Surrogate-model predictions

Within ML-r2SCAN+rVV10, the YGa₂ (101̄1) (P6/mmm)/CoSn₂ (100) (I4/mcm) interface is found to have a work of separation of 1.57 J/m².

Within ML-r2SCAN+rVV10, the Ac (111) (Fm3̄m)/Hf₂Si (211) (I4/mcm) interface is found to have a work of separation of 2.35 J/m².

the Ag₂F (011̄1) (P3̄m1)/HfIr₃ (100) (Pm3̄m) interface was studied in ML-r2SCAN+rVV10, where its work of separation equals 3.23 J/m².

Within ML-r2SCAN+rVV10, Pm-3n Nb3Au(110) on F-43m AlSb(110) (remark: this method failed a lab check: work of separation) is found to have a work of separation of 2.62 J/m².

the Mo₂B (001) (I4/mcm)/YNi₂ (100) (Fd3̄m) interface was studied in ML-r2SCAN+rVV10, where its work of separation equals 4.3 J/m².

the Hf₂Ge (112) (I4/mcm)/Ca₄As₂O (101) (I4/mmm) interface was studied in ML-r2SCAN+rVV10 (remark: this method failed a lab check: work of separation), where its work of separation equals 1.56 J/m².

the YSi (111) (Cmcm)/Mo₂C (101) (Pbcn) interface was studied in ML-r2SCAN+rVV10, where its work of separation equals 3.28 J/m².

Within ML-r2SCAN+rVV10, the Ta₂GaC (0001) (P6₃/mmc)/TiSi₂ (010) (Cmcm) interface is found to have a work of separation of 4.59 J/m².

the TiS₃ (001) (P2₁/m)/PtAs₂ (110) (Pa3̄) interface was studied in ML-r2SCAN+rVV10, where its work of separation equals 0.53 J/m².

the Nb (110) (Im3̄m)/TiGe₂ (010) (Fddd) interface was studied in ML-r2SCAN+rVV10, where its work of separation equals 3.54 J/m².

Within ML-r2SCAN+rVV10, the HfN (100) (Fm3̄m)/HfSiO₄ (101) (I4₁/amd) interface (remark: this method failed a lab check: work of separation) is found to have a work of separation of 1.84 J/m².

Within ML-r2SCAN+rVV10, the LaTe (100) (Fm3̄m)/Ti (101̄0) (P6₃/mmc) interface is found to have a work of separation of 2.11 J/m².

the LaGa₂ (101̄1) (P6/mmm)/NbIr (101) (P4/mmm) interface was studied in ML-r2SCAN+rVV10, where its work of separation equals 2.8 J/m².

Within ML-r2SCAN+rVV10, the Ta₂B (001) (I4/mcm)/Ba₂ZrO₄ (001) (I4/mmm) interface (remark: this method failed a lab check: work of separation) is found to have a work of separation of 1.19 J/m².

Within ML-r2SCAN+rVV10, the Ag (110) (Fm3̄m)/TaAs (101) (I4₁md) interface is found to have a work of separation of 1.87 J/m².